Please note that all values here are machine-learned estimates of the indicated method's results, not actual calculations or measurements. Some random noise has been added.

In this work, the best-site segregation energy for interstitial vanadium at the interface of Pb on Si(001) (remark: an idealized interface) at the estimated r2SCAN meta-GGA level is -0.7 eV.
The entry for Ir2Si on Si(111) with one Sc atom in an interstitial position at the interface (remark: an idealized interface) records the estimated r2SCAN meta-GGA interfacial segregation energy (energy at the preferred interface site, taking the semiconductor interior as zero) as -4.2 eV.
Evaluating the interface segregation energy for substitutional In on the Si site at the interface of Si(001) with an overlayer of CuAl2 (remark: an idealized interface) with estimated r2SCAN meta-GGA gives about -1.62 eV.
Question: For the Ru interstitial sitting between the ErAu film and the Si(111) surface (remark: an idealized interface), what is the interface segregation energy in estimated r2SCAN meta-GGA? Answer: -1.4 eV.
For a system consisting of an interstitial B atom at the interface of Si(111) with an overlayer of Mo3Ge (A15) (remark: an idealized interface), the estimated r2SCAN meta-GGA bulk-to-interface transfer energy (dopant energy at the best interface site minus that in the semiconductor) is -3.6 eV.
